## amorphous W61B26N13
ML-DFT-r2SCAN results
remark: a learned potential made the glass
dens.: 15.7 g/cm3

## amorphous Hf73B19P8 oxide
ML-r²SCAN+rVV10 results
remark: a learned potential made the glass
dens.: 7.7 g/cm3

## glassy (SiO2)0.734(Al2O3)0.209(Ga2O3)0.057
ML-r²SCAN+rVV10 results
remark: a learned potential made the glass
dens.: 2.6 g/cm3

## glassy (In2O3)0.368(Ga2O3)0.232(ZnO)0.4
ML-r²SCAN+rVV10 results
remark: a learned potential made the glass
dens.: 6.2 g/cm3

## glassy (Ga2O3)0.709(TiO2)0.291
ML-r²SCAN+rVV10 results
remark: a learned potential made the glass
dens.: 5.0 g/cm3

## a-Fe69Nb19Si12 (at.%)
ML-DFT-r2SCAN results
remark: a learned potential made the glass
dens.: 7.6 g/cm3

## glassy Bi69S31 (at.%)
ML-r²SCAN+rVV10 results
remark: a learned potential made the glass
dens.: 7.0 g/cm3

## glassy Ba30Sb19Te21Se30 (at.%)
ML-r²SCAN+rVV10 results
remark: a learned potential made the glass
dens.: 5.3 g/cm3

## glassy Ti0.45Si0.37Ta0.18O0.796N0.863
ML-r²SCAN+rVV10 results
remark: a learned potential made the glass
dens.: 4.8 g/cm3

## amorphous Ge14Se53Te33
ML-r²SCAN+rVV10 results
remark: a learned potential made the glass
dens.: 4.8 g/cm3

## amorphous Ta54Sr28Y15Al3 oxide
ML-r²SCAN+rVV10 results
remark: a learned potential made the glass
dens.: 6.6 g/cm3

## a-Ni70Al30 (at.%)
ML-DFT-r2SCAN results
remark: a learned potential made the glass
dens.: 7.1 g/cm3

## amorphous B46La35Si19 oxide
ML-r²SCAN+rVV10 results
remark: a learned potential made the glass
dens.: 4.1 g/cm3

## glassy Nb51P13Se13S23 (at.%)
ML-r²SCAN+rVV10 results
remark: a learned potential made the glass
dens.: 6.2 g/cm3

## glassy (Ga2O3)0.75(La2O3)0.25
ML-r²SCAN+rVV10 results
remark: a learned potential made the glass
dens.: 5.5 g/cm3

## amorphous P58Zr33Fe9
ML-DFT-r2SCAN results
remark: a learned potential made the glass
dens.: 5.2 g/cm3